{"formula": "MgBe7Te8(110) slab", "sg": "Cmc2_1", "case": "from the bulk band edges", "xc": "ML-r2SCAN+rVV10", "ionisation energy [eV]": 5.46}
{"formula": "amorphous SiO2–HfO2 dielectric stack incorporating a layer of Cs–Ti–O with cation fractions of 50% Cs and 50% Ti", "xc": "ML-r2SCAN", "remark": "a learned potential made the glass; this method failed a lab check; the HfO2 is largely crystalline", "ΔVth [V]": -1.132}
{"formula": "AcMnGa2P4O16", "sg": "C2/m", "case": "for T = 300 K", "xc": "ML-r2SCAN+U", "lattice thermal conductivity without isotope scattering [W/mK]": 2.81}
{"formula": "Cu2Mo2O5", "sg": "Pmma", "case": "(011) surface", "xc": "ML-r2SCAN", "work function Φ [eV]": 4.70}
{"formula": "In", "sg": "I4/mmm", "case": "dilute Ge solute", "xc": "ML-r2SCAN", "solution enthalpy referenced to the pure solute element [eV]": 0.75}
{"formula": "Y2O3-doped Al2O3 glass (21 mol% Y2O3)", "xc": "ML-r2SCAN", "remark": "a learned potential made the glass", "zero-frequency dielectric constant": 10.6}
{"formula": "single-layer phosphorene supported on Ti2CCl2", "xc": "ML-r2SCAN+rVV10 with HSE06 band edges", "remark": "this method failed a lab check", "n-type Schottky barrier [eV]": 0.81}
{"formula": "amorphous Si77Sc20Mg3 oxide", "xc": "ML-r2SCAN", "remark": "a learned potential made the glass", "energy of formation [eV atom⁻¹]": -3.04}
{"formula": "film of Ga(010) on AlF3(11−20)", "xc": "ML-r2SCAN+rVV10", "remark": "this method failed a lab check", "interfacial work of separation [J m⁻²]": 0.25}
{"formula": "GaPb2Ge(116) slab", "sg": "I-42d", "xc": "ML-r2SCAN+rVV10", "surface energy [J m⁻²]": 0.57}
{"formula": "NiPd3(101) slab", "sg": "I4/mmm", "xc": "ML-RPBE", "energy of oxygen adsorption with the revised Perdew–Burke–Ernzerhof (RPBE) functional [eV]": 0.83}
{"formula": "Si38Te38Ge24 glass", "xc": "ML-r2SCAN", "remark": "a learned potential made the glass", "zero-frequency dielectric constant": 17.2}
{"formula": "SrCa2SbO6", "sg": "P1", "case": "Ca/Sb site exchange, charge: 0", "xc": "ML-r2SCAN", "defect formation energy E_form of a closely spaced antisite pair [eV]": 1.63}
{"formula": "TlAsF6(10-11) slab", "sg": "R-3m", "xc": "ML-r2SCAN", "surface energy [J m⁻²]": 0.13}
{"formula": "GaCr2Te4", "sg": "Fd-3m", "xc": "ML-r2SCAN", "plasma energy ħω_p [eV]": 2.02}
{"formula": "MgSe/Cd0.125Mg0.875S0.4375Se0.5625 on GaAs0.5625Sb0.4375(001)", "xc": "ML-HSE06 + spin-orbit coupling", "remark": "this method failed a lab check", "ΔEc (Cd0.125Mg0.875S0.4375Se0.5625 relative to MgSe) [eV]": -0.19}